At the ML-HSE06 with spin–orbit coupling level, ZnCdSe (68.75% Zn)/GaAsP (43.75% P) (substrate: Al₀.₃₇₅Ga₀.₆₂₅P(001)) shows a predicted band gap E_g of the first layer of 1.9 eV.